formula; space group; method; result
CeCoSi2; P-3m1; ML-r2SCAN meta-GGA; magnetic moment 0.000 μ_B/atom
hexagonal NdSiZn; P-62m; ML-r2SCAN meta-GGA; minimum reflectance of the dip 47.1 %